Estimated by a model fitted to DFT

| Compound | Theory | Remark | Work of separation [J/m²] |
|---|---|---|---|
| I-42m V3S(100) on Fd-3m Si(110) | ML-estimated r²SCAN+rVV10 | this method failed a lab check: work of separation | 3.14 |